Machine-learning estimates, not calculations

Within ML-predicted HSE06, the C_i defect directly beside the Cl_i defect in silicon (remark: shallow levels aren't counted) is found to have a distance of the 0/-1 level below the conduction band of 0.15 eV.
The 1NN complex of the O vacancy with the W_Hf substitutional defect in polar orthorhombic HfO2 was studied in ML-predicted HSE06 (remark: shallow levels aren't counted), where its E_C − ε(-2/-3) equals 1.05 eV.
Nb in place of one In atom beside substitutional F on the P sublattice in zinc-blende InP was studied in surrogate HSE06 (remark: shallow levels aren't counted), where its charge transition level (+3/+2) below the conduction band minimum equals 1.33 eV.
A bismuth atom occupying a silicon site paired with an oxygen atom occupying a carbon site in 4H-SiC (P63mc) was studied in estimated HSE06 (remark: shallow levels aren't counted), where its transition level below conduction band (+1/0) equals 0.56 eV.
A single Ta atom replacing Ga and the P-on-N substitution side by side in wurtzite GaN was studied in ML-estimated HSE06 (remark: shallow levels aren't counted), where its +1/0 transition level relative to the CBM (downward) equals 0.37 eV.
Within ML-HSE06, the nearest-neighbour pair of Sn occupying one C site and Cr at an interstitial site in diamond (remark: shallow levels aren't counted) is found to have a 0/-1 thermodynamic level below the CBM of 0.76 eV.
A Ti atom occupying a Ga site beside Ba substituting for Zn in crystalline InGaZnO4, with Ga and Zn ordered in rows was studied in surrogate HSE06 (remark: shallow levels aren't counted), where its +2/+1 thermodynamic level below the CBM equals 2.74 eV.
Within ML-HSE06, Ti replacing a Mg atom paired with substitutional Zn on the Mg sublattice in periclase (MgO) (remark: shallow levels aren't counted) is found to have a transition level below conduction band (+3/+2) of 6.46 eV.
Germanium on the boron site next to a molybdenum atom occupying a boron site in h-BN (P63/mmc) was studied in ML-HSE06 (remark: shallow levels aren't counted), where its +2/+1 transition level relative to the CBM (downward) equals 3.36 eV.
Within ML-estimated HSE06, lutetium at an aluminum site paired with a Zr_Al substitution in α-Al2O3 (remark: shallow levels aren't counted) is found to have a depth of the -1/-2 level below the CBM of 0.19 eV.
Within ML-predicted HSE06, the Ca_Zr-O_i pair in monoclinic ZrO2 (remark: shallow levels aren't counted) is found to have a -2/-4 level below the conduction band minimum of 2.32 eV.
Within ML-predicted HSE06, one I atom in place of a host O atom paired with Lu occupying one Sc site at nearest-neighbour distance in bixbyite Sc2O3 (remark: shallow levels aren't counted) is found to have a charge transition level (+1/-1) below the conduction band minimum of 0.72 eV.
Within ML-predicted HSE06, the Mg_Ti-Cr_i pair in anatase TiO2 (I41/amd) (remark: shallow levels aren't counted) is found to have an energy of the +4/+2 transition below the conduction band bottom of 2.28 eV.
Within ML-estimated HSE06, the P_Si-K_i complex in α-quartz SiO2 (remark: shallow levels aren't counted) is found to have a +2/0 transition level relative to the CBM (downward) of 3.42 eV.
Within ML-HSE06, the C_O-Sr_Hf pair in Hf0.5Zr0.5O2 in hafnia's polar orthorhombic form, with Hf and Zr in alternate (001) planes (remark: shallow levels aren't counted) is found to have a transition level below conduction band (-2/-4) of 1.68 eV.
An O atom occupying a N site beside a Ca atom occupying a Si site in β-Si3N4 was studied in ML-HSE06 (remark: shallow levels aren't counted), where its CBM-referenced depth of ε(0/-1) equals 4.7 eV.
Substitutional Zn on the Ge site and a vacancy on the Ge sublattice side by side in SiGe, ordered as zinc blende (the real alloy is random) was studied in estimated HSE06 (remark: shallow levels aren't counted), where its distance of the 0/-1 level below the conduction band equals 1.04 eV.